amorphous Ca0.67Al0.25Y0.08 by ML-DFT-r2SCAN (remark: a learned potential made the glass) -> energy of formation from the elements -0.03 eV per atom
amorphous B-H-Si-N (29 at.% H, 20 at.% Si and 13 at.% N, balance B, mass density 1.733 g cm⁻³) by ML-r2SCAN+rVV10 (remark: a learned potential made the glass) -> energy of formation from the elements -0.14 eV per atom
amorphous Co81P11Y8 by ML-DFT-r2SCAN (remark: a learned potential made the glass) -> energy of formation from the elements -0.10 eV per atom
amorphous Zn58Sn28Nb14 oxide by ML-r2SCAN+rVV10 (remark: a learned potential made the glass) -> energy of formation from the elements -1.88 eV per atom
amorphous W83Ni17 by ML-DFT-r2SCAN (remark: a learned potential made the glass) -> energy of formation from the elements 0.35 eV per atom
amorphous Si0.54Hf0.36Zr0.1O2 by ML-r2SCAN+rVV10 (remark: a learned potential made the glass) -> energy of formation from the elements -3.26 eV per atom
amorphous Si0.72In0.28O1.86 by ML-r2SCAN+rVV10 (remark: a learned potential made the glass) -> energy of formation from the elements -2.62 eV per atom
amorphous Mg63Si37 oxynitride with 21% N by ML-r2SCAN+rVV10 (remark: a learned potential made the glass) -> energy of formation from the elements -2.57 eV per atom
amorphous B58H19W14N9 at 1.848 g/cm³ by ML-r2SCAN+rVV10 (remark: a learned potential made the glass) -> energy of formation from the elements -0.06 eV per atom
amorphous La0.73Si0.27O1.635 by ML-r2SCAN+rVV10 (remark: a learned potential made the glass) -> energy of formation from the elements -3.58 eV per atom
amorphous Pb0.54Te0.11Se0.35 by ML-r2SCAN+rVV10 (remark: a learned potential made the glass) -> energy of formation from the elements -0.34 eV per atom
amorphous H-C-Si (20 at.% C and 17 at.% Si, balance H, mass density 1.573 g cm⁻³) by ML-r2SCAN+rVV10 (remark: a learned potential made the glass) -> energy of formation from the elements -0.18 eV per atom
amorphous W69Ge31 oxide by ML-r2SCAN+rVV10 (remark: a learned potential made the glass) -> energy of formation from the elements -2.08 eV per atom
amorphous P0.15Te0.29Se0.56 by ML-r2SCAN+rVV10 (remark: a learned potential made the glass) -> energy of formation from the elements 0.06 eV per atom
melt-quenched amorphous Al2O3–HfO2–Y2O3 (47.7 mol% Al2O3, 46.2 mol% HfO2, 6.2 mol% Y2O3) by ML-r2SCAN+rVV10 (remark: a learned potential made the glass) -> energy of formation from the elements -3.44 eV per atom
amorphous Fe0.84Zr0.07Ni0.05B0.04 by ML-DFT-r2SCAN (remark: a learned potential made the glass) -> energy of formation from the elements 0.08 eV per atom